{"compound": "amorphous As17Ge16Te67", "method": "ML-r²SCAN+rVV10", "remark": "a learned potential made the glass", "formation energy [eV/atom]": 0.09}
{"compound": "CaCd(SO4)2", "space_group": "I-4m2, No. 119", "method": "ML-r²SCAN+rVV10", "bulk modulus [GPa]": 95}
{"compound": "TiN(001) on O-ended PtCoO2(0001) (delafossite structure)", "method": "ML-r²SCAN+rVV10", "remark": "this method failed a lab check", "work of separation [J/m²]": 2.96}
{"compound": "a-Al0.66Si0.34O1.41N0.17", "method": "ML-r²SCAN", "remark": "a learned potential made the glass", "static dielectric constant": 7.35}
{"compound": "Ag7GeS3", "space_group": "Cm, No. 8", "method": "ML-r²SCAN", "predicted band gap [eV]": 0.00}
{"compound": "CuPt2S4", "space_group": "P2/m, No. 10", "system": "arsenic incorporated on the sulfur sublattice (As(S)), in the growth that favours it most", "method": "ML-r²SCAN with HSE06 band edges", "remark": "further charges may be stable", "formation energy with Fermi level in mid gap [eV]": 1.14}
{"compound": "CaPdAs", "space_group": "P-6m2, No. 187", "method": "ML-r²SCAN", "plasma frequency [eV]": 5.12}
{"compound": "Cr(110)–monolayer Bi2Te3 interface", "method": "ML-r²SCAN+rVV10 with HSE06 band edges", "remark": "this method failed a lab check", "electron barrier [eV]": -0.68}
{"compound": "CsCaBi", "space_group": "P4/nmm, No. 129", "system": "(0 0 1) facet", "method": "ML-r²SCAN+rVV10", "ionization energy [eV]": 2.37}
{"compound": "TlYHgS3", "space_group": "P31m, No. 157", "method": "ML-r²SCAN and r²SCAN+rVV10", "static dielectric constant": 19.9}
{"compound": "Mg2Cd2TeSe3", "space_group": "Cm", "system": "temperature: 300", "method": "ML-r²SCAN+rVV10", "mean lattice thermal conductivity with one isotope of each element at 300 K by the Boltzmann equation in r2SCAN [W/(m K)]": 4.3}
{"compound": "Al3In2Ag2", "space_group": "P-6m2", "method": "ML-r²SCAN", "mean linear thermal expansion at 300 K [ppm/K]": 20.1}
{"compound": "KHF2", "space_group": "I4/mcm", "system": "(101) surface, from the bulk band edges", "method": "ML-r²SCAN", "ionization energy [eV]": 8.00}
{"compound": "Sc3Si5/ZnO(000-1) Schottky junction", "method": "ML-r²SCAN with HSE06 band edges", "remark": "this method failed a lab check", "electron barrier [eV]": -0.17}
{"compound": "SrPt2As2", "space_group": "P4/nmm", "system": "(201) surface", "method": "ML-r²SCAN", "surface energy [J/m²]": 0.67}
{"compound": "Na3AsS3", "space_group": "P2_13, No. 198", "system": "S_As + As_S antisite pair, charge: 0", "method": "ML-r²SCAN+rVV10", "energy to exchange two nearby atoms [eV]": 2.69}